A fitted model's guesses for real and hypothetical materials (not first-principles results):

When a tin-on-nitrogen antisite in Sr<sub>7</sub>SnN<sub>6</sub> (space group Pbcn) is calculated with ML-HSE06 (remark: further charges may be stable), the transition level ε(0/+1) measured from the VBM is 1.18 eV. When an interstitial hydrogen atom in MoSeS (space group P6<sub>3</sub>mc) is calculated with ML-HSE06 (remark: further charges may be stable), the transition level ε(0/+1) measured from the VBM is 0.98 eV.